Predictions of a model fitted to DFT (not calculations).

ZrCrGe2 (space group Pbam), neutral Zr vacancy, Zr-rich
functional: ML-DFT-r2SCAN
defect formation energy without geometry optimisation: 3.53 eV

Dy(SO3)Br (space group Pnma, no. 62), neutral O vacancy, oxygen chemical potential at its upper limit
functional: ML-DFT-r2SCAN
defect formation energy without geometry optimisation: 4.27 eV

Li3Mg2UO6 (space group C2/m, no. 12), neutral U vacancy, uranium chemical potential at its upper limit
functional: ML-DFT-r2SCAN
defect formation energy without geometry optimisation: 15.3 eV

Y5AuSe4 (space group I4/m, no. 87), neutral Se vacancy, selenium chemical potential at its upper limit
functional: ML-r2SCAN+rVV10
defect formation energy without geometry optimisation: 4.86 eV

Sr3Ho2CuBi4O13 (space group R-3m, no. 166), neutral Sr vacancy, strontium chemical potential at its upper limit
functional: ML-DFT-r2SCAN
defect formation energy without geometry optimisation: 8.8 eV

AgRhSe2 (space group C2/m, no. 12), neutral Ag vacancy, silver chemical potential at its upper limit
functional: ML-r2SCAN+rVV10
defect formation energy without geometry optimisation: 0.60 eV

Li2ZrSe3 (space group C2/m, no. 12), neutral Li vacancy, lithium chemical potential at its upper limit
functional: ML-DFT-r2SCAN
defect formation energy without geometry optimisation: 3.15 eV

Pd4Pt15Sb (space group P4/mmm, no. 123), neutral Sb vacancy, antimony chemical potential at its upper limit
functional: ML-DFT-r2SCAN
defect formation energy without geometry optimisation: 1.88 eV

Sc2Ge2O7 (space group C2/m, no. 12), neutral O vacancy, oxygen chemical potential at its upper limit
functional: ML-DFT-r2SCAN
defect formation energy without geometry optimisation: 4.67 eV

Ra2IrO4 (space group I4/mmm, no. 139), neutral O vacancy, oxygen chemical potential at its upper limit
functional: ML-DFT-r2SCAN
defect formation energy without geometry optimisation: 3.66 eV

SnHgB2Se5 (space group P1, no. 1), neutral Sn vacancy, tin chemical potential at its upper limit
functional: ML-r2SCAN+rVV10
defect formation energy without geometry optimisation: 2.59 eV

Ti3MnGa3Ge2 (space group P-62m, no. 189), neutral Ti vacancy, titanium chemical potential at its upper limit
functional: ML-DFT-r2SCAN
defect formation energy without geometry optimisation: 2.27 eV

Pr3SiBr5 (space group P-1), neutral Br vacancy, Br-rich
functional: ML-r2SCAN+rVV10
defect formation energy without geometry optimisation: 3.94 eV

Lu2TiO2 (space group I4/mmm, no. 139), neutral Ti vacancy, titanium chemical potential at its upper limit
functional: ML-DFT-r2SCAN
defect formation energy without geometry optimisation: 2.00 eV

AgScAs2Se6 (space group P-31c, no. 163), neutral As vacancy, arsenic chemical potential at its upper limit
functional: ML-r2SCAN+rVV10
defect formation energy without geometry optimisation: 3.72 eV

Au (space group P63/mmc), neutral Au vacancy, Au-rich
functional: ML-DFT-r2SCAN
defect formation energy without geometry optimisation: 0.68 eV